formula; space group; system; functional; remark; result
tetragonal Co2 Ga1 La1 Sc1; I4̄m2; -; ML-r²SCAN; -; ΔHf -0.24 eV/atom
Pb (111) contact to 1L Bi₂Se₃; -; -; ML-r²SCAN+rVV10; -; unrelaxed work of separation W_sep 0.45 J/m²
tetragonal Al2 Bi1 In1 Sb2; P4̄m2; Bi-site Zr (Zr(Bi)); ML-r²SCAN with HSE06 band edges; further charges may be stable; E(+/0) - E_VBM 0.07 eV
tetragonal Mg1 Se4 Sn1 Zn1; I4̄; -; ML-r²SCAN+rVV10; -; electron effective mass m* 0.233 m0
Sr3In2Al; Pnma; -; ML-r²SCAN; -; plasma energy 1.76 eV
tetragonal Ca5 Co2 La5 Pt3 Si10; I4/mmm; -; ML-r²SCAN; -; ΔHf -0.86 eV/atom
NbS₂ contact to 1L h-BN; -; -; ML-r²SCAN+rVV10; -; unrelaxed work of separation W_sep 0.29 J/m²
monoclinic Bi2 Mn1 O6 Ti1; Pc; -; ML-r²SCAN+U and HSE06; -; high-frequency dielectric constant 5.52